Estimates, from a fitted model

For each compound: ML-estimated Vickers hardness H_V [GPa]; ML-estimated coefficient of linear thermal expansion [ppm/°C]
Ba2LuO6Te = 8.2 8.5
Sr6Ru2ON6 = 5.8 14.4
Zr5Al1.23Si1.77 = 10.8 9.3
SrMn2Zn6Sb6 = 2.47 14.3
Nb2SiC = 6.3 8.2
Dy2NiS4 = 3.95 13.2
CoRh3C = 4.66 9.8
Ho3InO7 = 8.8 9.1
Zr2.4Ni2Sn0.6 = 8.9 10.2
Mn3B2 = 15.6 10.2
BeMn4O10Tl2 = 8.8 8.7
Si1.93Ni0.312Pd0.728 = 8.9 11.2
SiFePdRh = 4.70 11.7
K2Nb9B6C20 = 21.7 7.9
Cr2C = 15.3 10.1
Ge2SAs = 1.74 13.7